# Properties predicted by machine learning for real and hypothetical materials (not simulated directly)

Calculations on Zn$_{3}$SeS$_{2}$ (space group Cc) with ML-r²SCAN yield an electron effective mass of 0.176 m₀. With ML-r²SCAN, we obtain for an isolated Cr impurity in Hf (space group P6$_{3}$/mmc) a dissolution energy from the elemental solute of 0.82 eV. With ML-r2SCAN+rVV10, we obtain for Si5Te6 (space group P-3m1) a shear modulus G of 20.3 GPa. With ML-r²SCAN, we obtain for GdRu$_{3}$N (gadolinium ruthenium nitride) (space group Pm$\bar{3}$m) a heat of formation of -0.37 eV per atom. Calculations on Sn2SeS3 (space group Pm) with ML-HSE06 yield an optical permittivity ε$_{opt}$ of 6.97. Calculations on Ir$_{3}$Ag on top of a-SiO$_{2}$ with ML-r²SCAN (remark: a learned potential made the glass) yield a W$_{sep}$ (unrelaxed) of 0.46 J/m². With ML-r2SCAN+rVV10, we obtain for glassy Hf$_{0.55}$K$_{0.33}$Al$_{0.12}$O$_{1.45}$ (remark: a learned potential made the glass) a ΔE$_{form}$ of -3.33 eV per atom. Calculations on a film of Os (0001) on Ti$_{2}$N (110) with ML-r2SCAN+rVV10 (remark: this method failed a lab check) yield an interfacial work of separation of 4.22 J/m². Calculations on a (010) slab of KZnScS$_{3}$ (potassium zinc scandium sulfide) (space group Cmcm) with ML-r²SCAN yield an ionization potential of 3.33 eV. With ML-r²SCAN, we obtain for a (100) slab of AcSr$_{2}$H$_{7}$ (actinium strontium hydride) (space group P4$_{1}$2$_{1}$2) a surface energy of 0.62 J/m². With ML-r²SCAN, we obtain for the (11-22) surface of YbTiSbO6 (space group P312) (from the bulk band edges) an ionization potential of 7.27 eV. Calculations on CdScHf$_{3}$N$_{5}$ (cadmium scandium hafnium nitride) (space group P3m1) with ML-r²SCAN yield a bulk modulus K of 198 GPa.